These calculated values have been blurred a little, so none is exact

{"formula": "HfO2", "sg": "Pca21", "case": "complex of a single Ta atom replacing Hf and one N atom in place of a host O atom at nearest-neighbour separation", "xc": "approximate HSE06", "transition level below conduction band (+1/0) [eV]": 4.43}
{"formula": "quartz (SiO2)", "sg": "P3221", "case": "V_Si defect and the As-on-Si substitution side by side", "xc": "approximate HSE06", "remark": "As_Si–v_Si(-3) may not be converged; As_Si–v_Si(-5) can rearrange into a lower defect; the host may rearrange around As_Si–v_Si(-5); As_Si–v_Si(-5) may not be converged", "ε(-3/-5) above the valence band maximum [eV]": 7.08}
{"formula": "HfZrO4", "sg": "Pc", "case": "N on O's site next to a vacancy of O, an ordered alloy", "xc": "approximate HSE06", "remark": "a level of N_O–v_O may be missing", "+3/+1 level, VBM-referenced [eV]": 1.87}
{"formula": "4H-SiC", "case": "empty C lattice site as a nearest neighbour of the B_Si substitutional defect", "xc": "approximate HSE06", "complex binding energy with E_F at mid-gap [eV]": 1.95}
{"formula": "2H-MoS2", "case": "1NN complex of the V_S defect with one F atom in place of a host S atom", "xc": "approximate HSE06", "binding energy in the neutral charge state [eV]": 0.59}
{"formula": "alpha-Al2O3", "case": "nearest-neighbor pair of substitutional Zr on the Al sublattice and a Zr atom occupying an Al site", "xc": "approximate HSE06", "depth of the -1/-2 level below the CBM [eV]": 0.77}
{"formula": "zinc-blende SiGe", "case": "B-on-Ge substitution as a nearest neighbour of an extra O atom between lattice sites, an ordered alloy", "xc": "approximate HSE06", "neutral-state association energy [eV]": 0.95}
{"formula": "beta-Si3N4", "sg": "P63/m", "case": "B substituting for Si paired with interstitial O", "xc": "approximate HSE06", "remark": "B_Si–O_i can rearrange into a lower defect", "binding energy (attraction positive) for B_Si(-1) + O_i(0) → B_Si–O_i(-1) [eV]": 0.61}
{"formula": "α-GaN", "case": "Si_Ga-H_i complex", "xc": "approximate HSE06", "energy lowering upon pairing, Si_Ga(+1) + H_i(-1) → Si_Ga–H_i(0) [eV]": 0.91}
{"formula": "Ga2O3", "case": "interstitial Cr atoms, q = +3, β-phase, unpaired electrons: 3", "xc": "approximate HSE06", "remark": "In r2SCAN a form with the displaced host atom further from the guest, or the host further rearranged, lies up to 0.3 eV below the lowest compact form; By the program's test, r2SCAN's top is a crossing of two electronic states, and not a smooth saddle", "long-range migration barrier (along [0 0 1]) [eV]": 1.46}
{"formula": "CuAu-I ordered InGaAs2", "case": "nearest-neighbor pair of a H_i interstitial and a tellurium atom occupying an arsenic site, an ordered alloy", "xc": "approximate HSE06", "complex binding energy for total charge +2 [eV]": -0.65}
{"formula": "ZnSe", "case": "Li_i with charge +1, zinc-blende", "xc": "approximate HSE06", "long-range migration barrier (in all three dimensions) [eV]": 0.02}
{"formula": "MgO", "sg": "Fm-3m", "case": "complex of boron in place of one magnesium atom and titanium on the magnesium site", "xc": "approximate HSE06", "remark": "B_Mg–Ti_Mg(-3) can rearrange into a lower defect; B_Mg–Ti_Mg(-3) has rearranged away from the named sites; the host may rearrange around B_Mg–Ti_Mg(-3); some electrons of B_Mg–Ti_Mg(-3) may be the host's own; B_Mg–Ti_Mg can rearrange into a lower defect; some electrons of B_Mg(-2) may be the host's own", "energy released by the reaction B_Mg(-2) + Ti_Mg(0) + e⁻ → B_Mg–Ti_Mg(-3) [eV]": 1.52}
{"formula": "fluorite CaF2", "case": "oxygen substituting for fluorine next to the fluorine vacancy", "xc": "approximate HSE06", "remark": "the host may rearrange around O_F–v_F(+2); the host may rearrange around O_F(+1)", "binding energy associated with O_F(+1) + v_F(+1) → O_F–v_F(+2) [eV]": -0.12}
{"formula": "zinc-blende GaSb", "sg": "F-43m", "case": "Te replacing a Sb atom beside Be at a Ga site", "xc": "approximate HSE06", "charge-neutral pair binding energy [eV]": 1.06}
{"formula": "bulk hexagonal BN", "case": "C on B's site next to Si on B's site", "xc": "approximate HSE06", "ε(+1/0) referenced to the valence band edge [eV]": 3.06}
{"formula": "InGaZnO4", "sg": "P2/m", "case": "substitutional Al on the Zn site and a single Ga vacancy side by side, an ordered alloy", "xc": "approximate HSE06", "remark": "the host may rearrange around Al_Zn–v_Ga(+1); Al_Zn–v_Ga can rearrange into a lower defect; the host may rearrange around v_Ga(0); v_Ga can rearrange into a lower defect", "binding energy of the +1 complex [eV]": 0.88}
{"formula": "anatase TiO2", "case": "complex of aluminum substituting for titanium and the oxygen vacancy", "xc": "approximate HSE06", "ε(+2/+1) − E_V [eV]": 0.97}
{"formula": "wurtzite AlN", "case": "1NN complex of one Be atom in place of a host Al atom with substitutional S on the N site", "xc": "approximate HSE06", "energy released by the reaction Be_Al(-1) + S_N(+1) → Be_Al–S_N(0) [eV]": 1.73}
{"formula": "zinc-blende AlAs", "case": "vacant As site with one Si atom in place of a host Al atom as its nearest neighbour", "xc": "approximate HSE06", "remark": "Si_Al–v_As can rearrange into a lower defect", "binding energy of the pair in charge state -1 [eV]": 1.33}
{"formula": "Si-I", "case": "complex of an aluminum atom occupying a silicon site and interstitial lithium", "xc": "approximate HSE06", "binding energy in the neutral charge state [eV]": 1.97}
{"formula": "zircon, ZrSiO4", "case": "H interstitial adjacent to the Al_Si substitutional defect", "xc": "approximate HSE06", "charge-neutral pair binding energy [eV]": 5.6}
{"formula": "hexagonal La2O3", "case": "Y on La's site next to Y on La's site", "xc": "approximate HSE06", "0/-1 thermodynamic level (from VBM) [eV]": 5.5}
{"formula": "YF3", "case": "interstitial Li atom in charge state +1, orthorhombic", "xc": "approximate r2SCAN", "migration barrier (along [0 1 0]) [eV]": 1.1}
{"formula": "monoclinic ZrO2", "case": "complex of La on the Zr site and a Nb_Zr substitution", "xc": "approximate HSE06", "binding energy associated with La_Zr(-1) + Nb_Zr(-1) → La_Zr–Nb_Zr(-2) [eV]": -0.18}
{"formula": "TaN", "sg": "P-6m2", "case": "F migration by the vacancy mechanism, WC-type, on N's site, paired with a vacancy of N", "xc": "approximate r2SCAN", "long-range migration barrier (within the (0 0 1) plane) [eV]": 3.81}
{"formula": "cubic BAs", "sg": "F-43m", "case": "nearest-neighbour pair of the As monovacancy and one H atom in an interstitial position", "xc": "approximate HSE06", "remark": "v_As–H_i(0) can rearrange into a lower defect; v_As–H_i can rearrange into a lower defect; v_As(0) can rearrange into a lower defect", "binding energy (positive if they attract) (v_As(0) + H_i(0) → v_As–H_i(0)) [eV]": 4.22}
{"formula": "bixbyite In2O3", "case": "zinc atom occupying an indium site beside silicon at an indium site", "xc": "approximate HSE06", "transition level above valence band (+1/0) [eV]": 0.72}
{"formula": "GeO2", "case": "Ru_i^+2, α-quartz, unpaired electrons: 2", "xc": "approximate r2SCAN", "remark": "If the spin changes on the way, to 4 unpaired electrons, the barrier in r2SCAN could be as low as 0.44 eV; If the spin changes on the way, to 4 unpaired electrons, the barrier in HSE06 could be as low as 0.42 eV", "hopping barrier for long-range diffusion (along [0 0 1]) [eV]": 0.38}
{"formula": "cubic Sc2O3", "sg": "Ia-3", "case": "vacant O site as a nearest neighbour of Si occupying one Sc site", "xc": "approximate HSE06", "ε(+1/-1) − E_V [eV]": 4.46}
{"formula": "SnO2", "sg": "P42/mnm", "case": "La migration by the interstitial mechanism, rutile, charge +3", "xc": "approximate r2SCAN", "remark": "The lowest form's or the saddle's largest moves, in the smaller cell and then in HSE06, add up to over 0.8 Å, so HSE06's value is less sure", "kinetic barrier to long-range diffusion (in all three dimensions) [eV]": 1.68}
{"formula": "fcc Al", "case": "vacancy-assisted Zn on Al sites (with V_Al)", "xc": "approximate r2SCAN", "migration energy (in all three dimensions) [eV]": 0.74}